Calculated results with some random noise added

When Ca substituting for Ga directly beside Ga at an interstitial site in wurtzite GaN is calculated with approximate HSE06, the neutral complex dissociation energy is 3.71 eV.

When Cl on O's site next to Si on Zr's site in monoclinic ZrO2 is calculated with approximate HSE06 (remark: Cl_O–Si_Zr(+5) can rearrange into a lower defect; Cl_O–Si_Zr(+5) may not be converged; the host may rearrange around Cl_O–Si_Zr(+5); the host may rearrange around Cl_O(+3)), the association energy for Cl_O(+3) + Si_Zr(+1) + h⁺ → Cl_O–Si_Zr(+5) is 0.86 eV.